Output of a DFT surrogate:

ML-r2SCAN meta-GGA predicts that a-Ge$_{23}$Nb$_{30}$Sn$_{20}$Te$_{27}$ (remark: a learned potential made the glass) has an ε(0) of 24.6.